formula, symmetry, functional, remark, result
C4H14N12F2, P2, ML-r2SCAN+rVV10, -, electron effective mass m* 5.9 mₑ
"amorphous lanthanum-boron-nitrogen (21 at.% La, 57 at.% B and 22 at.% N, ρ = 2.459 g/cm³)", -, ML-r2SCAN+rVV10, a learned potential made the glass, formation energy per atom -0.82 eV/atom